Approximate values: calculated results with some random noise added.

Within approximate r²SCAN, the ΔEm ([0 0 1] direction) for La diffusing interstitially in orthorhombic Si₂N₂O (Cmc2₁, orthorhombic, 3+ charge state) comes to about 1.63 eV.
For O migration by the interstitial mechanism in W (Im-3m, bcc), we find the approximate r²SCAN migration barrier for 3D percolation to be about 0.01 eV.
At the approximate r²SCAN level, the ΔEm ([0 0 1] direction) for Pd diffusing interstitially in orthorhombic HfO₂ (Pca2₁, polar orthorhombic, neutral charge state) is 0.44 eV.
The entry for N-vacancy-assisted migration of N-site F in TiN records the approximate r²SCAN migration barrier for 3D percolation as about 2.60 eV.
Approximate HSE06 predicts the ΔEm for migration in the (0 0 1) plane for Hf diffusing interstitially in hexagonal WSe₂ (P6₃/mmc, bulk 2H, 2+ charge state, unpaired electrons: 2) (remark: r2SCAN's barrier changed by -0.15 eV from the smaller supercell to the larger, so it may not be converged in the cell's size) to be about 0.99 eV.
In the case of Zn-vacancy-assisted migration of Zn-site Mg in ZnSe (2- charge state), the migration barrier for 3D percolation from approximate HSE06 is about 1.66 eV.
Based on approximate r²SCAN, the migration barrier for 3D percolation for Ge diffusing interstitially in cubic ZnS (F4̄3m, zinc-blende, 2+ charge state) (remark: The lowest form's or the saddle's largest moves, in the smaller cell and then in HSE06, add up to over 0.8 Å, so HSE06's value is less sure) is estimated at about 0.30 eV.
Here the ΔEm ([0 0 1] direction) for Ar diffusing interstitially in tetragonal SnO₂ (P4₂/mnm, rutile, neutral charge state) is given by approximate HSE06 as 0.0 eV.
Approximate HSE06 | Ru diffusing interstitially in tetragonal GeO₂ (P4₂/mnm, rutile, 2+ charge state) | ΔEm ([1 0 0] direction) | about 2.76 eV
Going by approximate r²SCAN, the ΔEm for migration in the (0 0 1) plane for Ti migration by the interstitial mechanism in AlN (P63mc, wurtzite, charge +2, unpaired electrons: 2) (remark: r2SCAN's barrier changed by +0.32 eV from the smaller supercell to the larger, so it may not be converged in the cell's size; The lowest form's or the saddle's largest moves, in the smaller cell and then in HSE06, add up to over 0.8 Å, so HSE06's value is less sure) should be about 2.00 eV.
The approximate HSE06 number for the migration barrier for 3D percolation of Mg diffusing interstitially in ZnSe (2+ charge state) is 0.80 eV.
At the approximate HSE06 level, the migration barrier for 3D percolation for Be diffusing interstitially in Ge (2+ charge state) is about 0.6 eV.
